A machine-learned model estimated all of the following values to approximate the stated functional; they are not calculations or measurements. Some random noise has been added.

Method: ML-predicted DFT-HSE06; property: pair binding energy for neutral defects (positive if bound); structure: the copper–silicon complex (CuBe–SiO) in wurtzite beryllium monoxide; value: 3.09 eV.
With exchange and correlation described by ML-predicted DFT-r2SCAN, the segregation energy (negative when the best interface site is more stable than a site inside the semiconductor) for one B atom in place of a host Si atom at the SiGe(110) face beneath a layer of Y₃Si₅ (remark: an idealized interface) is about -1.3 eV.
Turning to an interface holding 9.7 F atoms per square nanometre between copper(111) and N-terminated tantalum nitride (10-12) (tungsten carbide type) (remark: this method has passed no lab check, and failed one on pairs that react), the ML-predicted r²SCAN+rVV10 work of separation after relaxation amounts to 0.3 J/m².
Applied to the Zn(Mg)–Nb(i) complex in MgO (Fm-3m), ML-predicted DFT-HSE06 gives the pair binding energy for neutral defects (isolated defects minus complex) as 2.4 eV.
In the ML-predicted DFT-HSE06 description of the tantalum-iron pair (Ta_i–Fe_i) in silicon, the pair binding energy (energy released on pairing) for neutral defects is about 1.6 eV.
The ML-predicted DFT-HSE06 number for the binding energy (positive if they attract) (between neutral defects) of the Zr<sub>i</sub>-Sr<sub>Ge</sub> associate in quartz-type GeO<sub>2</sub> is 8.3 eV.
The table lists the ML-predicted DFT-r2SCAN segregation energy per atom (most stable interface position minus a position inside the semiconductor) for the scandium monogermanide/germanium(001) heterointerface hosting Ag at an interstitial site (remark: an idealized interface) as -0.8 eV.
Modelling the rhodium/germanium(110) interface with the S_Ge substitutional defect (remark: an idealized interface) with ML-predicted DFT-r2SCAN, one finds that the segregation energy (negative when the best interface site is more stable than a site inside the semiconductor) is -2.6 eV.
The work of separation (relaxed separated slabs minus the joined interface, per unit area, with the impurity on its preferred side) that ML-predicted r²SCAN+rVV10 assigns to the tin(100)/rock salt-structured lithium fluoride (001) interface with 5.6e14 O atoms per square centimetre (remark: this method failed a lab check: a work of adhesion's change between two substrates) is 0.2 J/m².
Estimated interface segregation energy (referenced to the dopant inside the semiconductor, negative if the best interface site attracts it) for an extra H atom between lattice sites at the plane of contact between tantalum carbide (rock salt) and silicon(110) (remark: an idealized interface) (ML-predicted DFT-r2SCAN): about -1.5 eV.
If you need the interstitial binding energy (relative to the existing neutral cluster and a distant neutral interstitial, positive if bound) for the complex formed when a single Cl interstitial joins a cluster of two In substituted next to a vacancy in Si, ML-predicted DFT-HSE06 gives about 3.9 eV.
Entry for the zinc-ruthenium pair (Zn_Si–Ru_i) in zinc blende SiGe (ordered alloy): ML-predicted DFT-HSE06 binding energy (positive if they attract) (between neutral defects) = 2.2 eV.
In the case of Ti on Cd's site next to interstitial Li in zinc-blende CdTe (F-43m), the pairing energy for neutral defects (positive = bound) from ML-predicted DFT-HSE06 is 0.4 eV.
The ML-predicted r²SCAN+rVV10 number for the relaxed film-substrate work of separation of X1 oxyorthosilicate-structured lanthanum oxyorthosilicate (-101) coated with molybdenum(110), with 9.7e14 atoms/cm² of N at the boundary (remark: this method failed a lab check: a work of adhesion's change between two substrates) is 1.05 J/m².
In the case of F on Ge's site next to Ta on Si's site in zinc-blende SiGe (F-43m, an ordered alloy), the pair binding energy (neutral pair from neutral constituents, positive if bound) from ML-predicted DFT-HSE06 is 2.8 eV.
In the case of the barium(110)/rock salt-structured vanadium carbide (110) interface with a sheet density of 4.6e14 Cl atoms per cm² (remark: not checked against measurements), the work of separation from ML-predicted DFT-r2SCAN is 2.2 J/m².
In the case of the Ti₂In₅/silicon(001) interface with B occupying one Si site (remark: an idealized interface), the energy of segregation (dopant at the optimal interface site minus dopant in the semiconductor) from ML-predicted DFT-r2SCAN is about -1.3 eV.
Applied to the P–W complex (P(La)–W(i)) in rhombohedral LAO (R-3c), ML-predicted DFT-HSE06 gives the binding energy (positive if they attract) (between neutral defects) as about 5.6 eV.
